compound  symmetry  system  method  remark  result
niobium-tin on a SiGe(100) substrate  -  -  ML-r2SCAN with HSE06 band edges  this method failed a lab check  electron barrier 0.55 eV
Mo1 Ni2 O4  Fddd  O interstitial  ML-HSE06  further charges may be stable  transition level above valence band (0/-1) 1.14 eV
K6 Na1 Pb8 Rb1  P31m  -  ML-HSE06  -  estimated band gap 0.62 eV
CuPd(110) coating on V-ended trivanadium silicide (001)  -  -  ML-r2SCAN+rVV10  this method failed a lab check  work of separation 4.09 J/m²
bilayer of Sr₂CuSe₂Br₂  -  -  ML-r2SCAN+rVV10  this method failed a lab check  work of separation 0.281 J/m²
Ba1 Co1 O8 S2  P1̄  Sᵢ diffusion, ion charge: 2, path: the easiest  ML-r2SCAN+U on a learned potential's paths  -  migration barrier 0.88 eV
Bi16 Mg7 O48 Si1  Fmmm  -  ML-r2SCANh  -  formation energy -1.38 eV per atom
C15H11NS  Cmc21  -  ML-r2SCAN+rVV10  -  hole mass 6.4 m_e
K2ZnH4  I4/mmm  Zn on K's site  ML-HSE06  further charges may be stable  transition level above valence band (0/-1) 2.97 eV
KVO2(OH)2  P21  -  ML-r2SCAN  -  mean electron effective mass 11.0 electron masses
mLd-type Mg₂Al₂O₅  -  (210) face, from the bulk band edges  ML-r2SCAN  -  ionization potential 6.31 eV
Ag1 C1 La2 Mn1  I4/m  -  ML-r2SCAN  -  shear modulus 31.2 GPa